AlAsSb (31.25% Sb)–In0.5Ga0.5As0.75P0.25 heterointerface, coherently strained to (110)-oriented GaAs by ML-HSE06 + spin-orbit coupling (remark: this method failed a lab check) -> ΔEv (first layer relative to the second layer) -0.02 eV
InP/Al0.5Ga0.5As0.25Sb0.75 on InP(001) by ML-HSE06 + spin-orbit coupling (remark: this method failed a lab check) -> ΔEv (first layer relative to the second layer) -0.89 eV
In0.0625Al0.9375N/In0.125Al0.1875Ga0.6875N on Al0.625Ga0.375N(10−10) by ML-HSE06 + spin-orbit coupling (remark: this method failed a lab check) -> ΔEv (first layer relative to the second layer) -0.76 eV
AlGaAs (93.75% Al)–GaAsSb (43.75% Sb) heterointerface, coherently strained to (001)-oriented In0.25Al0.75As by ML-HSE06 + spin-orbit coupling (remark: this method failed a lab check) -> ΔEv (first layer relative to the second layer) -0.96 eV